Surrogate-model predictions for possibly hypothetical materials (not first-principles results):

With ML-r2SCAN, we obtain for Ca4Ga3Ag2Pd2Au2 [C2] an estimated VBM–CBM gap of 0.00 eV. With ML-HSE06, we obtain for a Se-on-Hg antisite defect (Se_Hg) in Zn3HgSe4 [P-43m] (remark: further charges may be stable) a (+/0) thermodynamic transition level above the valence band edge of 0.41 eV. With ML-r2SCAN+U, we obtain for a neutral O vacancy in Pt2HfO6 [Pmn21] (O-rich) a formation enthalpy of 2.57 eV. With ML-r2SCAN+rVV10 with HSE06 band edges, we obtain for the ZrO2-terminated cubic perovskite-structured BaZrO3(001)/Li(110) interface an n-type barrier height of 0.18 eV. With ML-r2SCAN, we obtain for crystalline Nb3MoC4/a-HfO2 (remark: a learned potential made the glass; this method failed a lab check) an effective work function (EWF) of 4.20 eV. With ML-BEEF-vdW, on RPBE's structures, we obtain for a (01-18)-oriented surface of Zr3WC4 [R-3m] an energy of adsorption Ead of hydrogen at the BEEF-vdW level of -0.34 eV. Calculations on a-Si0.57Mg0.37B0.06OxNy (N/(N+O) = 0.25) with ML-r2SCAN with HSE06's shift (remark: a learned potential made the glass; this method failed a lab check) yield an estimated E_Tauc of 5.42 eV. With ML-r2SCAN+rVV10 with HSE06 band edges, we obtain for a film of Bi2Al4O9(001) (Pbam) on RbHoO2(10-14) (R-3m) (remark: 4f levels left out) a valence band offset ΔEv (positive if lower in RbHoO2) of -0.18 eV. With ML-r2SCAN+rVV10, we obtain for GdTbO2I2 [P4mm] an effective mass of a hole (m*h) of 0.88 m_e. Calculations on amorphous Ge91C9 oxide with ML-r2SCAN (remark: a learned potential made the glass) yield an εs of 5.46. With ML-r2SCAN, we obtain for Sc15Al12Ni2Pd [P42/nmc] a modulus of rigidity of 50 GPa. With ML-r2SCAN, we obtain for In2RuO6 [R-3m] an electronic contribution to the dielectric constant of 9.1. With ML-r2SCAN+rVV10, we obtain for C16H24Mn3N22O10 [P-1] an estimated VBM–CBM gap of 1.04 eV. With ML-r2SCAN+rVV10 with HSE06 band edges, we obtain for monolayer GaSe on PdTe2 (remark: this method failed a lab check) an n-type barrier height of 1.32 eV. Calculations on a (10-10)-oriented surface of AlSn [P63mc] with ML-r2SCAN+rVV10 yield a surface energy σ of 0.73 J/m^2. Calculations on a (031)-oriented surface of Gd2GeB2O8 [Pbcn] with ML-r2SCAN+rVV10 yield an ionization potential of 6.70 eV.